Surrogate-model predictions

With ML-DFT-r2SCAN, we obtain for Fe$_2$CuTlSe$_2$S$_2$ [No. 37] a static relative permittivity of 17.1.

Calculations on Bi$_{2}$O$_{3}$(010) with an Au(111) overlayer with ML-r2SCAN+rVV10 with HSE06 band edges yield an n-SBH of 1.80 eV.

Calculations on substitutional S on the F site in orthorhombic potassium calcium fluoride [Pnma] with ML-DFT-HSE06 (remark: further charges may be stable) yield a donor level (+/0) above E$_{v}$ of 3.56 eV.

With ML-r2SCAN with hybrid band edges, we obtain for amorphous HfCdO3 on monolayer MoS2 (remark: a learned potential made the glass; this method failed a lab check) a conduction band offset E$_{c}$(insulator) − E$_{c}$(semiconductor) of 1.34 eV.

Calculations on monoclinic CsRbZrTe$_{3}$ [P2$_{1}$/c] with ML-r2SCANh (remark: without LO-TO splitting) yield a highest-frequency Γ mode without LO–TO splitting of 224 cm⁻¹.

Calculations on monoclinic Tc$_{3}$Nb$_{2}$O$_{4}$ (40$\bar{1}$) [C2/m] with ML-DFT-r2SCAN yield a vacuum work function of 4.06 eV.

With ML-r2SCAN with hybrid band edges, we obtain for the Ta$_{0.5}$Ti$_{0.5}$O$_{1.64}$N$_{0.41}$–GaN interface (remark: a learned potential made the glass; this method failed a lab check) a conduction band offset E$_{c}$(insulator) − E$_{c}$(semiconductor) of 0.50 eV.

With ML-r2SCAN+rVV10 with HSE06 band edges, we obtain for CaWO$_{4}$(112) with a Cr(110) overlayer an n-SBH of 1.05 eV.